orthorhombic Si2BC2P [Cmc21, #36], (310) slab by ML-DFT (r2SCAN) → valence band maximum below the vacuum level 5.42 eV
orthorhombic TaNb2Ag9Se12 [Pnnm, #58], (101) slab by ML-r²SCAN+rVV10 → valence band maximum below the vacuum level 5.23 eV
monoclinic ThGeS4 [P21/c, #14], (101) slab by ML-r²SCAN+rVV10 → valence band maximum below the vacuum level 6.42 eV
Zn8Fe7CoBi16O48 [Pmc21], (210) surface by ML-r²SCAN+U+rVV10 → valence band maximum below the vacuum level 5.54 eV
orthorhombic Ti2PoO6 [Pnma, #62], (101) slab by ML-DFT (r2SCAN) → valence band maximum below the vacuum level 6.44 eV
orthorhombic AgPO2 [Pbca, #61], (001) slab by ML-DFT (r2SCAN) → valence band maximum below the vacuum level 5.74 eV
monoclinic LiCuTa2O6 [C2/m, #12], (111) slab by ML-DFT (r2SCAN) → valence band maximum below the vacuum level 5.51 eV
monoclinic C11H21NO4 [P21, #4], (011) slab by ML-r²SCAN+D4 → valence band maximum below the vacuum level 5.49 eV
V7(BO3)8 [P1], (11-2) surface by ML-r²SCAN+U → valence band maximum below the vacuum level 5.74 eV
orthorhombic La3BiSe6 [Cmc21, #36], (110) slab by ML-r²SCAN+rVV10 → valence band maximum below the vacuum level 5.29 eV
Gd2ReO5 [P4/n], (111) surface by ML-DFT (r2SCAN) → valence band maximum below the vacuum level 4.83 eV
triclinic BaSc2(SeO3)4 [P-1, #2], (10-1) slab by ML-DFT (r2SCAN) → valence band maximum below the vacuum level 6.48 eV
rhombohedral Sc3AlO6 [R-3, #148], (0001) slab by ML-DFT (r2SCAN) → valence band maximum below the vacuum level 5.79 eV
cubic yttrium oxide [Ia-3, #206], (111) slab by ML-DFT-PBEsol → valence band maximum below the vacuum level 5.58 eV
monoclinic FeSiAsP [P21, #4], (001) slab by ML-DFT (r2SCAN) → valence band maximum below the vacuum level 5.16 eV
orthorhombic LiAg7Cr8Hf8S32 [Fmm2, #42], (110) slab by ML-DFT (r2SCAN) → valence band maximum below the vacuum level 5.57 eV
monoclinic AgZnInS3 [Cm, #8], (010) slab by ML-DFT (r2SCAN) → valence band maximum below the vacuum level 5.98 eV
monoclinic LiCu5P2S8 [Pm, #6], (10-3) slab by ML-DFT (r2SCAN) → valence band maximum below the vacuum level 5.11 eV
monoclinic titanium trisulfide [P21/m, #11], (001) slab by ML-r²SCAN+rVV10 → valence band maximum below the vacuum level 5.62 eV
BeMnPaO5 [C2/c], (11-1) surface by ML-r²SCAN+U → valence band maximum below the vacuum level 6.11 eV
Ce4TeO5 [P2/m], (110) surface by ML-r²SCAN+rVV10 → valence band maximum below the vacuum level 2.69 eV
trigonal Ge3B16O6N16 [P-3, #147], (0001) slab by ML-DFT (r2SCAN) → valence band maximum below the vacuum level 6.54 eV
orthorhombic Ce2ON2 [Fddd, #70], (100) slab by ML-DFT (r2SCAN) → valence band maximum below the vacuum level 4.11 eV
monoclinic Sr2LaV3O9 [C2/m, #12], (110) slab by ML-r²SCAN+U+rVV10 → valence band maximum below the vacuum level 4.17 eV